Machine-learning estimates, not calculations

## diamond cubic Si, Sb_Si-Zn_Si complex
ML-HSE06 results
equilibrium binding energy at the valence band's top: 0.54 eV

## α-quartz SiO2, Zn at a site normally held by Si with N at an interstitial site as its nearest neighbour
ML-estimated HSE06 results
fixed-charge binding energy (q = -2): 0.28 eV

## polar orthorhombic HfO2, In_Hf-N_O complex
ML-HSE06 results
neutral complex dissociation energy: 1.61 eV